# Predictions of a model fitted to DFT for materials that may not exist (not simulated directly)

| Crystal | Space group | Method | Young's modulus [GPa] |
|---|---|---|---|
| Mg₃V₃Zn₄Cl₂ | R3̄m | ML-r2SCAN | 98 |
| Ca3PdAu | P21/c | ML-r2SCAN | 43.6 |
| C₁₆H₁₃NO₄S | P1̄ | ML-r2SCAN+rVV10 | 14.6 |
| KTl₃V₁₂I₁₆ | Cmmm | ML-r2SCAN+rVV10 | 22.0 |
| CeBiTe | P4/nmm | ML-r2SCAN+rVV10 | 83 |
| SrRuZnBi₂ | Cmc2₁ | ML-r2SCAN+rVV10 | 57 |
| PaCo3B2 | P6/mmm | ML-r2SCAN | 354 |
| CsRb₃La₆Gd₂I₂₈ | Cmmm | ML-r2SCAN+rVV10 | 15.4 |
| Ho₄Mg₃Co₂ | P2/m | ML-r2SCAN | 63 |
| AgTeO4 | P-1 | ML-r2SCAN | 95 |
| Mg₄V₂O₉ | P2₁ | ML-r2SCAN+U | 159 |
| Ta₃Nb₃Y₂ | Pmm2 | ML-r2SCAN | 90 |
| CaY3Si3 | R3c | ML-r2SCAN | 105 |
| NiPtS₂Br₂ | P3̄m1 | ML-r2SCAN+rVV10 | 59 |
| Rb2Sr2Zr4SO14 | P-1 | ML-r2SCAN | 81 |
| In₅O₄N₂ | P3̄m1 | ML-r2SCAN | 140 |